# Properties predicted by machine learning for known or invented materials

[ML-r2SCAN+rVV10 with HSE06 band edges] arsenic triselenide (space group C2/m), P substitutional on Se, Δμ at the growth limit of lowest defect ΔH_f (remark: further charges may be stable): formation energy with Fermi level in mid gap = 0.70 eV
[ML-r²SCAN] Rh4Ga2NiNa (space group P4/mmm): shear modulus = 73 GPa
[ML-r²SCAN] F in Ag at 750 K: free energy of segregation to grain boundaries = -0.59 eV
[ML-r²SCAN] NiFeZrSi2 (space group I-4m2): plasma frequency = 3.38 eV
[ML-r2SCAN+rVV10 with HSE06 band edges] CrB-type NiB (010)/trigonal Cs2PtC2 (10-10) contact (remark: this method failed a lab check): electron barrier = 1.51 eV
[ML-r2SCAN+rVV10] MnGaTeS (space group I212121): bulk modulus = 42.9 GPa
[ML-r²SCAN] Pd5ZrGe6 (space group Cmmm): plasma frequency = 4.22 eV
[ML-r²SCAN] Co5Si (space group Cmmm): formation energy = -0.11 eV per atom